Surrogate-model predictions

| crystal | functional | remark | work of separation [J/m²] |
|---|---|---|---|
| I4/m Hf₅Te₄ (100) deposited on F4̄3m CdSe (110) | estimated r2SCAN+rVV10 | this method failed a lab check: work of separation | 0.38 |
| Fm3̄m LaTe (100) deposited on P4/nmm TaMoN (001) | estimated r2SCAN+rVV10 | - | 1.13 |
| Pnma LaAsTe (001) deposited on P4̄m2 AlGaAs₂ (112) [zincblende (110)] | estimated r2SCAN+rVV10 | - | 0.63 |
| Pm3̄m KZnF₃ (110) deposited on P4̄m2 AlInAs₂ (100) [zincblende (110)] | estimated r2SCAN+rVV10 | - | 1.47 |
| P6/mmm NbAu₂ (101̄0) deposited on Im3̄m Cr (110) | estimated r2SCAN+rVV10 | - | 4.34 |
| P6₃/mmc Be (0001) deposited on P6₃/mmc Ti₃AlC₂ (0001) | estimated r2SCAN+rVV10 | - | 4.39 |
| P63/mmc TiSe(10-10) on P21212 Pd7Se4(010) | estimated r2SCAN+rVV10 | - | 1.63 |
| P-6m2 NbN(10-10) on I4/mmm Gd2BiO2(001) | estimated r2SCAN+rVV10 | - | 2.89 |